Machine-learning estimates, not calculations

When the As–vacancy complex (As_{O}–V_{Hf}) in monoclinic hafnium(IV) oxide is calculated with surrogate HSE06 (remark: shallow levels aren't counted), the (3+/+) charge transition level above the VBM is 2.61 eV.